| Crystal | Symmetry | Functional | Interband ε2 (0.5 eV) |
|---|---|---|---|
| tetragonal Ni₂RuSi | P4/mmm, No. 123 | ML-r2SCAN | 54 |
| orthorhombic TiPtSi₃ | Cmmm, No. 65 | ML-r2SCAN | 44.4 |
| orthorhombic Ga₃Pt₃In₂Sn | Amm2, No. 38 | ML-r2SCAN | 66 |
| hexagonal BaSc₂Al₆ | P6/mmm, No. 191 | ML-r2SCAN | 36.3 |
| tetragonal TaRhZn₂ | P4/mmm, No. 123 | ML-r2SCAN | 45.0 |
| ZrZnB2 | Immm | ML-r2SCAN | 30.2 |
| HfPtGa | Pnma | ML-r2SCAN | 40.0 |
| orthorhombic Y₄PSe₃ | Cmmm, No. 65 | ML-r2SCAN | 42.6 |
| orthorhombic Ca₂La₂Ga₅Sb₃Ir₄ | Pccm, No. 49 | ML-r2SCAN | 28.0 |
| LiYMnZn | Amm2 | ML-r2SCAN | 65 |
| rhombohedral Ca₆Y₆Te₁₂Ru₂Pt₉ | R3m, No. 160 | ML-r2SCAN | 9.4 |
| tetragonal SrRuGe₃ | I4mm, No. 107 | ML-r2SCAN | 51 |
| KSc8AsPt7Au7 | P63/mmc | ML-r2SCAN | 67 |
| Ba2Zn4InAl3 | P-4m2 | ML-r2SCAN | 42.0 |
| Sr3Pt2AuIn3 | P-62m | ML-r2SCAN | 65 |
| tetragonal Pd₄CuAg | P4/mmm, No. 123 | ML-r2SCAN | 64 |
| hexagonal Ti₈Zn₂CS₂N₃ | P6̄m2, No. 187 | ML-r2SCAN | 61 |
| orthorhombic Ca₈La₄Ga₃B₂Sb₃C | Amm2, No. 38 | ML-r2SCAN | 18.6 |
| orthorhombic MnP₃ | Imm2, No. 44 | ML-r2SCAN | 13.5 |
| hexagonal Sc₄V₆CuAg₃Pd₄ | P6₃mc, No. 186 | ML-r2SCAN | 79 |
| rhombohedral Pd₂AgSi | R3m, No. 160 | ML-r2SCAN | 38.9 |
| tetragonal MnPd₄Pt₄ | I4/mmm, No. 139 | ML-r2SCAN | 95 |
| tetragonal GaTiCu₄Zn₂ | P4/mmm, No. 123 | ML-r2SCAN | 36.8 |
| tetragonal Sc₂HfZr₂ | I4/mmm, No. 139 | ML-r2SCAN | 80 |
| tetragonal YbNi₂B₂N | I4/mmm, No. 139 | ML-r2SCAN | 48 |
| tetragonal PdZr₂Ge | I4/mmm, No. 139 | ML-r2SCAN | 65 |
| tetragonal BaRuAu₅ | P4/mmm, No. 123 | ML-r2SCAN | 41.9 |
| hexagonal ordered Sr₀.₅Ca₀.₅Ni₂Ge | P6̄m2, No. 187 | ML-r2SCAN | 7.5 |
| Sc6CoIn2 | P-62m | ML-r2SCAN | 42.9 |
| Pt2CuAg8 | C2/m | ML-r2SCAN | 66 |
| tetragonal Ag₂HgSnTe₄ | I4̄2m, No. 121 | ML-r2SCAN+rVV10 | 4.32 |
| Y2Rh5Ag5 | Pmmm | ML-r2SCAN | 80 |